Machine-learning estimates, not calculations

Calculations on a P3<sub>1</sub>21 BeF<sub>2</sub>(10-10)/Pm-3m Ca<sub>3</sub>PN(110) junction with ML-predicted r2SCAN+rVV10 yield a work of separation of 0.93 J/m².

With ML-predicted r2SCAN+rVV10, we obtain for the Bi(0001)/InTaO<sub>4</sub>(−111) (wolframite structure) interface (remark: this method failed a lab check: a work of adhesion's change between two substrates) a work of separation of 0.43 J/m².

With ML-predicted r2SCAN+rVV10, we obtain for P63mc BeO(11-20) on R-3c TeO3(10-11) a work of separation of 1.14 J/m².

Calculations on P21/c Pd7Se2(10-1) on P63/mmc Hf(0001) with ML-predicted r2SCAN+rVV10 yield a work of separation of 4.54 J/m².

With ML-predicted r2SCAN+rVV10, we obtain for the Ru(0001)/HfSi(111) (FeB structure) interface (remark: this method has passed no lab check, and failed one on pairs that react) a work of separation of 4.32 J/m².

Calculations on an I-42d MgSiAs<sub>2</sub>(101)/I-4 Cu<sub>2</sub>ZnGeTe<sub>4</sub>(001) junction with ML-predicted r2SCAN+rVV10 yield a work of separation of 1.09 J/m².

With ML-predicted r2SCAN+rVV10, we obtain for a P4<sub>2</sub>/mnm TaO<sub>2</sub>(100)/R-3c GaF<sub>3</sub>(0001) junction (remark: this method failed a lab check: work of separation) a work of separation of 1.61 J/m².

With ML-predicted r2SCAN+rVV10, we obtain for a P4/mmm TaRu(101)/P6<sub>3</sub>/mmc NiAs(10-10) junction a work of separation of 3.18 J/m².